Approximate values from a learned model for real and hypothetical materials (not calculations)

Q: What does ML-r²SCAN give for a V$_\text{N}^{0}$ center in SrLa$_6$Zr$_7$N$_{14}$ (No. 148) (N-rich limit)?
A: The formation energy is 3.8 eV.

Q: What does ML-r²SCAN+rVV10 give for a V$_\text{Se}^{0}$ center in Sr$_2$Sn$_4$Te$_3$SeS$_2$ (No. 194) (Se-rich limit)?
A: The formation energy is 3.2 eV.

Task: estimate the ML-r²SCAN result for a V$_\text{O}^{0}$ center in ScGeO$_2$(BO$_3$) (No. 9) (O-rich limit).
Answer: formation energy 4.1 eV

Q: What does ML-r²SCAN give for a neutral Ge vacancy in BaIn3Ge (I4mm) (Ge-rich)?
A: The formation energy is 0.6 eV.

Q: What does ML-r²SCAN+U give for a V$_\text{Ga}^{0}$ center in GaIrH$_3$ (No. 62) (Ga-rich limit)?
A: The formation energy is 0.5 eV.

Q: What does ML-r²SCAN+U give for a V$_\text{Fe}^{0}$ center in Rb$_2$FeP$_2$O$_7$ (No. 113) (Fe-rich limit)?
A: The formation energy is 3.6 eV.

Q: What does ML-r²SCAN give for a neutral O vacancy in La5Fe3Co2Ni7O26 (Pnma) (O-rich)?
A: The formation energy is 1.5 eV.

Q: What does ML-r²SCAN give for a neutral O vacancy in CsLi6TaO6 (R-3m) (O-rich)?
A: The formation energy is 6.9 eV.

Task: estimate the ML-r²SCAN result for a V$_\text{O}^{0}$ center in Ag$_3$CdRh$_8$O$_{16}$ (No. 6) (O-rich limit).
Answer: formation energy 2.3 eV

Q: What does ML-r²SCAN give for a neutral In vacancy in Al2In6Ga4Mo3N18 (R-3) (In-rich)?
A: The formation energy is 4.6 eV.

Q: What does ML-r²SCAN+U give for a V$_\text{Ba}^{0}$ center in Ba$_2$Cr$_7$O$_{14}$ (No. 166) (Ba-rich limit)?
A: The formation energy is 7.7 eV.

Q: What does ML-r²SCAN+rVV10 give for a V$_\text{Hg}^{0}$ center in HgBeS$_2$ (No. 122) (Hg-rich limit)?
A: The formation energy is 2.7 eV.